Surrogate-model predictions

At the estimated r²SCAN+rVV10 level, IrO2 (100) with a Bi (0001) overlayer (remark: this method has passed no lab check, and failed one on pairs that react) shows an ideal work of separation of 1.3 J/m^2.
At the estimated r²SCAN+rVV10 level, Pm-3m CsAu(110) on I41/amd ScPO4(100) shows an ideal work of separation of 0.59 J/m^2.
At the estimated r²SCAN+rVV10 level, Al-ended Ti3AlC2 (0001) with a Be (0001) overlayer (remark: this method has passed no lab check, and failed one on pairs that react) shows an ideal work of separation of 2.59 J/m^2.
At the estimated r²SCAN+rVV10 level, TmIn3 (111) deposited on Sc2O2S (0001) (remark: this method failed a lab check: work of separation) shows an ideal work of separation of 0.74 J/m^2.
At the estimated r²SCAN+rVV10 level, MoSi2 (001) deposited on BaS (100) (remark: this method failed a lab check: work of separation) shows an ideal work of separation of 0.74 J/m^2.
According to estimated r²SCAN+rVV10, Pm-3m MgPd(111) on P6/mmm NbAu2(11-20) has an ideal work of separation of 3.12 J/m^2.
According to estimated r²SCAN+rVV10, AlB2-type YSi2 (10-10) deposited on SrPd2 (100) has an ideal work of separation of 3.02 J/m^2.
At the estimated r²SCAN+rVV10 level, La10Si8O3 (10-10) deposited on ErMg (111) shows an ideal work of separation of 2.09 J/m^2.
According to estimated r²SCAN+rVV10, I4/mmm Sr2TiO4(001) on Pm-3m RbAu(110) has an ideal work of separation of 0.6 J/m^2.
At the estimated r²SCAN+rVV10 level, Pm-3m LaZn(110) on Fm-3m Pt(111) shows an ideal work of separation of 4.19 J/m^2.
According to estimated r²SCAN+rVV10, Zr(0001) on TiC(110) (rock salt structure) (remark: this method has passed no lab check, and failed one on pairs that react) has an ideal work of separation of 4.97 J/m^2.
According to estimated r²SCAN+rVV10, Au2O3 (010) deposited on GeSe (001) has an ideal work of separation of 1.73 J/m^2.
At the estimated r²SCAN+rVV10 level, Ni (100) deposited on ZrPtGe (100) shows an ideal work of separation of 4.06 J/m^2.
According to estimated r²SCAN+rVV10, Cmcm CrB(010) on P63/mmc Ti(10-10) has an ideal work of separation of 5.65 J/m^2.
According to estimated r²SCAN+rVV10, TiN (100) deposited on TiAl (110) has an ideal work of separation of 2.04 J/m^2.
According to estimated r²SCAN+rVV10, Pt(001) on Si-ended W5Si3(110) (W5Si3 structure) (remark: this method has passed no lab check, and failed one on pairs that react) has an ideal work of separation of 4.4 J/m^2.